Estimates, from a fitted model

Columns: ML-estimated formation energy [eV atom⁻¹]; ML-estimated mean atomic volume [Å³]
Rb$_{10}$U$_{3}$Ni$_{2}$F$_{32}$: -3.23 17.16
Pu$_{3}$Ni$_{4}$: -0.33 17.30
ThP$_{2}$ (Fd$\bar{3}$m, no. 227): -1.25 21.6
Th3Sn: -0.43 30.8
SrUS4: -1.76 23.7
U1.44Ti1.56O6: -3.52 12.46
K6U3Rh4O18: -2.29 14.16
PaPt$_{4}$: -0.87 17.17
Np$_{2}$Co: -0.10 18.40
ThNiS$_{3}$: -1.53 19.15